Approximate values from a learned model for possibly hypothetical materials (not simulated directly):

Mn₂Mg₃ (P4₁32, cubic), magnesium–manganese anti-site defect pair, charge: 0 by ML-r2SCAN meta-GGA → antisite pair formation energy (nearby sites) 0.32 eV
Sr₂CuFeO₃S (P4/nmm, tetragonal), copper–iron anti-site defect pair, charge: 0 by ML-r2SCAN meta-GGA → antisite pair formation energy (nearby sites) 2.30 eV